Machine-learning estimates, not calculations

1. Fm-3m Cu(100) on R-3m NiCl2(0001): surrogate r²SCAN+rVV10 (remark: this method failed a lab check: work of separation) work of separation W_sep 0.37 J/m²
2. TiAl3(001) grown on Pd4S(100): surrogate r²SCAN+rVV10 work of separation W_sep 4.86 J/m²
3. YB4(001) grown on LiOH(001): surrogate r²SCAN+rVV10 (remark: this method failed a lab check: work of separation) work of separation W_sep 2.35 J/m²
4. Fm-3m LaH2(110) on Fd-3m ScNi2(110): surrogate r²SCAN+rVV10 work of separation W_sep 2.29 J/m²
5. NaRhO2(0001) grown on InGaP2(112) [zincblende (110)]: surrogate r²SCAN+rVV10 work of separation W_sep 0.6 J/m²
6. CaAg(111) grown on Co2Si(001): surrogate r²SCAN+rVV10 work of separation W_sep 2.6 J/m²
7. ErNiSb(110) grown on PbSe(110): surrogate r²SCAN+rVV10 work of separation W_sep 1.87 J/m²
8. FeRh(110) grown on AlAsO4(01-12): surrogate r²SCAN+rVV10 (remark: this method failed a lab check: work of separation) work of separation W_sep 1.91 J/m²